Estimates for ideal, clean interfaces

{"compound": "orthorhombic V₆Si₅(110) on an orthorhombic ZrSi₂(001) substrate", "method": "surrogate r2SCAN+rVV10", "W_sep [J m⁻²]": 2.8}
{"compound": "orthorhombic CoGe₂(111) on a hexagonal VB₂(101̄2) substrate", "method": "surrogate r2SCAN+rVV10", "W_sep [J m⁻²]": 3.22}
{"compound": "orthorhombic Ni₂Ge(100) on a cubic SrCl₂(110) substrate", "method": "surrogate r2SCAN+rVV10", "remark": "this method failed a lab check: work of separation", "W_sep [J m⁻²]": 0.65}
{"compound": "orthorhombic LiC(101) on an orthorhombic SiB₃(110) substrate", "method": "surrogate r2SCAN+rVV10", "W_sep [J m⁻²]": 2.16}
{"compound": "tetragonal TaRu(101) on an orthorhombic BeSiN₂(010) substrate", "method": "surrogate r2SCAN+rVV10", "remark": "this method failed a lab check: work of separation", "W_sep [J m⁻²]": 2.74}
{"compound": "tetragonal ZnF₂(101) on a rhombohedral GeTe(112̄0) substrate", "method": "surrogate r2SCAN+rVV10", "W_sep [J m⁻²]": 0.4}
{"compound": "tetragonal Ba₂ZnN₂(101) on a tetragonal PdS(001) substrate", "method": "surrogate r2SCAN+rVV10", "W_sep [J m⁻²]": 1.64}
{"compound": "TiSi₂(010) (Fddd) on a trigonal CaMg₂As₂(101̄1) substrate", "method": "surrogate r2SCAN+rVV10", "remark": "this method failed a lab check: work of separation", "W_sep [J m⁻²]": 1.13}
{"compound": "RuAl(110) on KCl(110) (rock salt structure)", "method": "surrogate r2SCAN+rVV10", "remark": "this method failed a lab check: a work of adhesion's change between two substrates", "W_sep [J m⁻²]": 0.48}
{"compound": "hexagonal NbAu₂(112̄0) on a hexagonal TiB₂(101̄2) substrate", "method": "surrogate r2SCAN+rVV10", "W_sep [J m⁻²]": 3.8}
{"compound": "cubic RuAl(110) on a trigonal CuScS₂(112̄0) substrate", "method": "surrogate r2SCAN+rVV10", "remark": "this method failed a lab check: work of separation", "W_sep [J m⁻²]": 2.08}
{"compound": "cubic LuIr₂(110) on a cubic Dy₂O₃(110) substrate", "method": "surrogate r2SCAN+rVV10", "remark": "this method failed a lab check: work of separation", "W_sep [J m⁻²]": 1.97}
{"compound": "cubic Al(100) on a rhombohedral RbLuO₂(0001) substrate", "method": "surrogate r2SCAN+rVV10", "remark": "this method failed a lab check: work of separation", "W_sep [J m⁻²]": 0.41}
{"compound": "cubic Bi₄Si₃O₁₂(100) on a rhombohedral KLaO₂(101̄4) substrate", "method": "surrogate r2SCAN+rVV10", "W_sep [J m⁻²]": 0.57}
{"compound": "Cmcm CaTi2O4(021) on C2/c MgGeO3(110)", "method": "surrogate r2SCAN+rVV10", "remark": "this method failed a lab check: work of separation", "W_sep [J m⁻²]": 1.95}
{"compound": "V(110) on MgSiN2(100) (β-NaFeO2 structure)", "method": "surrogate r2SCAN+rVV10", "remark": "this method failed its lab check", "W_sep [J m⁻²]": 2.97}
{"compound": "P63/mmc Zr(0001) on P63/mmc Ru(10-10)", "method": "surrogate r2SCAN+rVV10", "W_sep [J m⁻²]": 5.7}
{"compound": "Fm-3m LaH2(111) on Pnma SnS(100)", "method": "surrogate r2SCAN+rVV10", "remark": "this method failed a lab check: work of separation", "W_sep [J m⁻²]": 0.82}
{"compound": "Pm-3m PrMg(100) on Pm-3m Cu3Au(110)", "method": "surrogate r2SCAN+rVV10", "W_sep [J m⁻²]": 2.68}
{"compound": "cubic PtIn₂(111) on a cubic Ta(110) substrate", "method": "surrogate r2SCAN+rVV10", "W_sep [J m⁻²]": 2.81}
{"compound": "tetragonal TaTe₄(110) on a tetragonal TiGa₃(001) substrate", "method": "surrogate r2SCAN+rVV10", "W_sep [J m⁻²]": 1.15}
{"compound": "orthorhombic NiSb₂(101) on a cubic LiBr(110) substrate", "method": "surrogate r2SCAN+rVV10", "remark": "this method failed a lab check: work of separation", "W_sep [J m⁻²]": 0.25}
{"compound": "P6/mmm TiB2(0001) on P-3m1 Ta2C(0001)", "method": "surrogate r2SCAN+rVV10", "W_sep [J m⁻²]": 7.75}
{"compound": "cubic VTc(100) on a monoclinic HfO₂(111̄) substrate", "method": "surrogate r2SCAN+rVV10", "remark": "this method failed a lab check: work of separation", "W_sep [J m⁻²]": 2.77}